Within ML-r2SCAN+rVV10 with HSE06 band edges, the Va_Ta defect in LiTaSe2 (P6_3/mmc, no. 194) (remark: further charges may be stable) is found to have a (0/−) defect level above the top of the valence band of 0.39 eV.
The Pd_Ta defect in Ta2Pd3Se8 (Pbam, no. 55) was studied in ML-HSE06 (remark: further charges may be stable), where its (0/−) defect level above the top of the valence band equals 0.82 eV.
Within ML-r2SCAN with HSE06 band edges, the K_Ba defect in BaGa4O7 (Pmn2_1, no. 31) (remark: further charges may be stable) is found to have a (0/−) defect level above the top of the valence band of 1.39 eV.
N on Te's site in TeO2 (P212121) was studied in ML-DD-RSH-CAM (remark: further charges may be stable), where its (0/−) defect level above the top of the valence band equals 1.85 eV.
Within ML-HSE06, the Ir_P defect in In3AlP4 (P-43m, no. 215) (remark: further charges may be stable) is found to have a (0/−) defect level above the top of the valence band of 1.10 eV.
Within ML-r2SCAN with HSE06 band edges, the C_Br defect in NdMoO4Br (P-1, no. 2) (remark: further charges may be stable; 4f levels left out) is found to have a (0/−) defect level above the top of the valence band of 2.25 eV.
Within ML-r2SCAN with HSE06 band edges, the Ba_K defect in K2CuAuS4 (Amm2, no. 38) (remark: further charges may be stable) is found to have a (0/−) defect level above the top of the valence band of 1.71 eV.
The N_O defect in LaAlInPO7 (Pnma, no. 62) was studied in ML-HSE06 (remark: further charges may be stable), where its (0/−) defect level above the top of the valence band equals 2.01 eV.